The following values are all machine-learning estimates of the named functional's results, rather than calculations or measurements. Some random noise has been added.

Based on surrogate r2SCAN meta-GGA, the relaxed film-substrate work of separation for an interface holding a sheet density of 2.8e14 F atoms per cm² between Al₃Sc (111) and 4H-type SiC (112̄0) (remark: not checked against measurements) is estimated at 1.8 J/m2.
Within the surrogate r2SCAN meta-GGA approximation, the relaxed separation work for Sn (100) deposited over B at a coverage of 0.58 ML on GaN (101̄0) (remark: not checked against measurements) takes the value 1.0 J/m2.
With surrogate r2SCAN meta-GGA, the film-substrate work of separation (including relaxation, with the impurity remaining on the surface where it is more stable) for Au (111)/LiTaO₃ (101̄0) with an amount of S equivalent to 0.30 ML between film and substrate (remark: not checked against measurements) is 0.2 J/m2.
The surrogate r2SCAN+rVV10 result for the relaxed work of separation of the Pt (111)/Ni₂B (101) stack with an amount of B equivalent to 3/4 ML between the layers (remark: this method has passed no lab check, and failed one on pairs that react) is 4.18 J/m2.
Surrogate r2SCAN+rVV10 puts the relaxed work of separation (impurity left on the energetically preferred surface) for Ag (111) on YB₆ (111) with 9.2e14 atoms/cm² of H where the two meet (remark: this method has passed no lab check, and failed one on pairs that react) at about 0.9 J/m2.
Property: relaxed separation energy per unit area; system: Au (111) deposited over S at 4.3 atoms per nm² on baddeleyite-type ZrO₂ (001) (remark: not checked against measurements); surrogate r2SCAN meta-GGA value: 0.22 J/m2.
As for the Li (110)/ZnO (101̄0) junction incorporating 9.0 Cr atoms per square nanometre (remark: not checked against measurements), the impurity-modified work of separation with surrogate r2SCAN meta-GGA comes out at 1.8 J/m2.
Turning to the TiN (001)/polar orthorhombic hafnia-type ZrO₂ (100) interface after the addition of 9.3e14 S atoms per square centimetre (remark: this method failed a lab check: a work of adhesion's change between two substrates), the surrogate r2SCAN+rVV10 relaxed work of separation (impurity left on the energetically preferred surface) amounts to 0.7 J/m2.
For TaN-terminated Ta₂N (101̄1) covered first with S impurities at 2.1e14 cm⁻² and then with Au (001) (remark: this method has passed no lab check, and failed one on pairs that react), surrogate r2SCAN+rVV10 gives the work of separation as 1.7 J/m2.
[surrogate r2SCAN meta-GGA] The relaxed interfacial work of separation for YF₃ (010) covered first with 7.2 atoms of Mg per square nanometre and then with Zn (0001) (remark: not checked against measurements) is about 0.8 J/m2.
With surrogate r2SCAN+rVV10, the film-substrate work of separation (including relaxation, with the impurity remaining on the surface where it is more stable) for a layer of Cd (0001) on a substrate of ReB₂ (101̄0) with an amount of H equivalent to 0.92 ML sandwiched between them (remark: this method has passed no lab check, and failed one on pairs that react) is 0.9 J/m2.
The surrogate r2SCAN+rVV10 number for the interfacial work of separation of the interface between Bi (0001) and Mo₂N (100) containing 8.2 O atoms per square nanometre (remark: this method has passed no lab check, and failed one on pairs that react) is about 0.4 J/m2.
Evaluating the work of separation for an overlayer of Ce (111) on Sr-terminated SrHfO₃ (101) with Zr at a dose of 1.1e15 cm^-2 at the buried interface (remark: this method failed a lab check: a work of adhesion's change between two substrates) with surrogate r2SCAN+rVV10 gives 2.1 J/m2.
As for the Ru (0001)/rutile-type TiO₂ (110) interface with 10.5 H atoms per square nanometre (remark: this method failed a lab check: a work of adhesion's change between two substrates), the work of separation (relaxed separated slabs minus the joined interface, per unit area, with the impurity on its preferred side) with surrogate r2SCAN+rVV10 comes out at 0.9 J/m2.
If surrogate r2SCAN meta-GGA is used for Bi (0001) deposited over 2.5e14 atoms/cm² of Ti on Ti-terminated Ti₂AlN (0001) (remark: not checked against measurements), the resulting relaxed separation work (lower of the values for leaving the impurity on the film or on the substrate) is 2.7 J/m2.
With the surrogate r2SCAN meta-GGA functional, the interfacial work of separation (both surfaces relaxed, impurity retained by the one that binds it more strongly) for the Au (001)/IrO₂ (101) junction incorporating 13.3 atoms/nm² of Mg (remark: not checked against measurements) works out to 2.7 J/m2.
